Estimates, from a fitted model

# ML-estimated bandgap [eV]; ML-estimated linear thermal expansion coefficient [ppm/K]; ML-estimated characteristic Debye temperature [K]; ML-estimated bulk modulus [GPa]
In2HgSeTe3: 1.02, 9, 156, 29
AgBi₀.₉₂Ce₀.₀₈PbSe₃: 0.44, 18, 161, 46
Cs₃Zr₂AsSe₁₁: 1.60, 26, 159, 19
P₂PtSe: 0.79, 8, 334, 150
CuNi₀.₀₈Au₀.₉₂Se₄: 0.53, 13, 213, 45
Al₂Te: 1.32, 11, 266, 41
DyAgO₂: 3.51, 4.4, 268, 120
CrAsS₃.₂Se₀.₈: 1.19, 13, 236, 22
Mg₁.₀₇Ga₁.₉₀₁₂Fe₀.₀₃₈₈O₄: 4.67, 7.0, 622, 190
Sr₃Bi₀.₉₅₄Sb₀.₁₀₆N₀.₉₇O₀.₀₅: 0.87, 14, 262, 50
Y₄Ge₆Sb₆Te₁₂S₉: 0.78, 14, 199, 35
Ni₂Bi₃As₇O₂₄: 3.12, 8, 369, 90
Rb₂AgSnSe₄: 1.74, 27, 150, 18
tetragonal Eu₂Zn₆Te₇ (P4₂nm): 1.72, 14, 189, 39
Ti₁.₀₁₅S₁.₄O₀.₆: 0.85, 15, 368, 58
KEuSn₀.₂Si₀.₈S₄: 1.67, 18, 216, 29
WO₂.₈₁I₀.₁₉: 2.19, 9, 314, 90
La₃AlCrSe₇: 1.27, 12, 223, 53
BaCo₁.₂₁Ru₄.₇₉O₁₁: 0.21, 9, 419, 170
Ba4GaAgSe6: 2.31, 15, 201, 42
InBi₂O₄Br₀.₉₅Cl₀.₀₅: 2.35, 14, 267, 73
cubic Cd₀.₂₇Hg₀.₇₃Te (F-43m): 0.16, 4.4, 142, 41
GaTa₄O₈: 0.44, 7.1, 391, 200
Cs₃Bi₁.₉₄Sb₀.₀₆Br₉: 2.59, 35, 122, 12